- Ba2La6Zn3Si4Pd5 (I4/mmm): ML-r²SCAN unscreened plasma frequency 2.2 eV
- Fm3̄m Pt (111) grown on P4/ncc Sr₃SiO₅ (101): ML-r²SCAN+rVV10 (remark: this method failed a lab check) ideal work of separation (W_sep) 1.5 J m-2
- P3̄m1 ZrSe₂ (0001) grown on R3̄m Al₄C₃ (0001): ML-r²SCAN+rVV10 (remark: this method failed a lab check) ideal work of separation (W_sep) 0.5 J m-2
- Ag2CdGeSe2S2 (C2), (20-1) surface: ML-r²SCAN VBM depth below vacuum 5.6 eV
- Zn (0001) on a rock salt-structured LiCl (110) substrate: ML-r²SCAN+rVV10 (remark: this method failed a lab check) separation work 0.3 J m-2
- orthorhombic Mg-Pt-V compound Mg₃Pt₃V (Cmcm): ML-r²SCAN incompressibility 118 GPa
- Ca3CdBr8 (R-3m): ML-r²SCAN+rVV10 effective hole mass 1.8 m_e
- TaN (110)/WSi₂N₄ monolayer junction: ML-r²SCAN+rVV10 unrelaxed work of separation W_sep 1.1 J m-2
- orthorhombic Be₂CdAsSb (Cmc2₁): ML-r²SCAN+rVV10 effective hole mass 0.28 m_e
- Nd8SiTe4Se10 (I-42d): ML-r²SCAN effective mass of electrons 0.7 m_e
- Bi (R-3m), dilute Al solute: ML-r²SCAN+rVV10 heat of solution ΔH_sol from the pure element 0.8 eV
- ScGa₂ contact on Si (001), with interfacial Pt: ML-r²SCAN areal energy density of the interface 0.3 J m-2
- orthorhombic Ta-Nb-Ir compound Ta₂NbIr₂ (Cmmm), (131)-oriented surface: ML-r²SCAN electron work function 4.5 eV
- hexagonal BN (P6₃/mmc), P at the N position (P_{N}): ML-HSE (remark: further charges may be stable) charge-state transition level (0/-) referenced to the VBM 5.0 eV
- P6₃/mmc CaIn₂P₂ (0001) on Pm3̄m BaSnO₃ (110), lattice match 3: ML-r²SCAN+rVV10 with HSE06 band edges ΔE_v (CaIn₂P₂ relative to BaSnO₃) 2.9 eV
- TlPrMgSe3 (Imm2), (105) surface: ML-r²SCAN+rVV10 γ_surf 0.5 J m-2